Estimates for ideal, clean interfaces

[surrogate r²SCAN+rVV10] I4/mcm W₅Si₃ (100) on Cmcm NiB (111): work of separation per unit area = 2.8 J/m^2
[surrogate r²SCAN+rVV10] Imma BaAg₂ (011) on P6₃/mmc Ti₂GaC (10-10): work of separation per unit area = 1.2 J/m^2
[surrogate r²SCAN+rVV10] Rh (001)/WB (112) (remark: this method has passed no lab check, and failed one on pairs that react): interface separation energy = 5 J/m^2
[surrogate r²SCAN+rVV10] I4/mcm Ta2B(001) on Aem2 Bi2TeO5(100) (remark: this method failed a lab check: work of separation): work of separation per unit area = 2.7 J/m^2
[surrogate r²SCAN+rVV10] Fd-3m ZrW₂ (100) on Pm-3m VTc (110): work of separation per unit area = 4.9 J/m^2
[surrogate r²SCAN+rVV10] Fd-3m SrPd2(100) on Im-3m Mo(110): work of separation per unit area = 3 J/m^2
[surrogate r²SCAN+rVV10] Pmmn CuTe (001) on P6₃/mcm Zr₅Al₃C (10-11): work of separation per unit area = 1.8 J/m^2
[surrogate r²SCAN+rVV10] Fm-3m ZrO₂ (111) on P-3m1 Ge₂As₂Te₅ (0001): work of separation per unit area = 0.3 J/m^2
[surrogate r²SCAN+rVV10] C2/c Nb2O5(100) on Pm-3m KZnF3(110): work of separation per unit area = 0.9 J/m^2
[surrogate r²SCAN+rVV10] R-3c Al2O3(0001) on F-43m CuBr(111)A: work of separation per unit area = 0.7 J/m^2
[surrogate r²SCAN+rVV10] RuAl (110)/TiAl-terminated Ti₃AlC (001) (remark: this method has passed no lab check, and failed one on pairs that react): interface separation energy = 3.9 J/m^2
[surrogate r²SCAN+rVV10] I4/mcm Ni2B(110) on Fm-3m Pt(100): work of separation per unit area = 4.4 J/m^2